According to ML-r2SCAN+rVV10, amorphous Ta39Zr32La29 oxide (remark: a learned potential made the glass) has a modulus of elasticity in tension of 101 GPa. According to ML-HSE06 + spin-orbit coupling, the AlAs1−xSbx (x = 0.4375)/In0.375Al0.625As0.4375Sb0.5625 interface, strained to In0.55Ga0.45As (001) (remark: this method failed a lab check) has a conduction-band edge of the second layer above that of the first layer of 0.1 eV.